About these data: all values are estimated by a machine-learned model of the named method and are neither calculated nor measured. Some random noise has been added.

For the interface between Os(0001) and Pt-ended PtCoO2(0001) (delafossite structure) containing H at 3/4 monolayer coverage (remark: not checked against measurements), we find the ML-r2SCAN relaxed separation work (lower of the values for leaving the impurity on the film or on the substrate) to be 2.4 J/m2.
For the Au(111)-on-zircon-type YVO4(100) interface carrying an amount of B equivalent to 1 ML (remark: this method failed a lab check: a work of adhesion's change between two substrates), ML-r2SCAN+rVV10 gives the separation energy per unit area (after relaxation, impurity kept on the side that minimizes the energy) as about 1.4 J/m2.
For the relaxed separation work (lower of the values for leaving the impurity on the film or on the substrate) of RuAl(110) on Sr-ended orthorhombic perovskite-type SrHfO3(101) with S at a coverage of 0.50 ML between them (remark: not checked against measurements), ML-r2SCAN yields 0.3 J/m².
The relaxed film-substrate work of separation that ML-r2SCAN+rVV10 assigns to Al3Sc(111) deposited over Si impurities at 1.0e15 cm⁻² on anti-CdI2-type Ta2C(01-11) (remark: this method has passed no lab check, and failed one on pairs that react) is 1.81 J/m².
For the Al(001)/ζ-Fe2N-type Mo2C(110) boundary decorated with O impurities at 1.3e15 cm⁻² (remark: not checked against measurements), the separation energy per unit area (after relaxation, impurity kept on the side that minimizes the energy) expected from ML-r2SCAN is about 1.2 J/m2.
In the case of the Sb(0001)/ZrO2-ended BaZrO3(001) (cubic perovskite structure) stack with Cl at an areal density of 6.5 nm^-2 between the layers (remark: this method failed a lab check: a work of adhesion's change between two substrates), the relaxed film-substrate work of separation from ML-r2SCAN+rVV10 is about 0.4 J/m2.
The relaxed work of separation (impurity left on the energetically preferred surface) that ML-r2SCAN+rVV10 assigns to TiAl(101) in contact with NiSi2(111) (fluorite structure) across an interface containing 8.0 atoms/nm² of F (remark: this method has passed no lab check, and failed one on pairs that react) is 0.63 J/m2.
Checked the ML-r2SCAN interfacial work of separation for rock salt-type KCl(110) covered first with N at a dose of 3.6e14 cm^-2 and then with Pt(001) (remark: not checked against measurements) and got 0.1 J/m2.
